Ba2Ge3O8 in P21/c by ML-r2SCAN -> phonon contribution to the Helmholtz free energy (T = 200 K) 50.1 meV/atom
Cs₃Ra₂Ti₃OsO₁₃ in P1̄, #2 by ML-r2SCAN -> phonon contribution to the Helmholtz free energy (T = 200 K) 36.9 meV/atom
Co2NbGe5 in P-4n2 by ML-r2SCAN -> phonon contribution to the Helmholtz free energy (T = 200 K) 13.7 meV/atom
Zn₂Gd(HfO₃)₂F₃ in Pbcn, #60 by ML-r2SCAN -> phonon contribution to the Helmholtz free energy (T = 200 K) 43.7 meV/atom